Estimates for ideal, clean interfaces

Within surrogate r2SCAN+rVV10, R-3 ZnPdF6(0001) on P-3m1 PtS2(0001) is found to have a work of separation of 0.3 J/m².

VB₂(101̄1) covered by TaSi₂(101̄1) was studied in surrogate r2SCAN+rVV10, where its work of separation equals 3 J/m².